1. trigonal LaNbIr2Sn2 (space group P-3m1): ML-r²SCAN dip position in the reflection spectrum 594 nm
2. trigonal MgZr2Ir3 (space group P-3m1): ML-r²SCAN dip position in the reflection spectrum 490 nm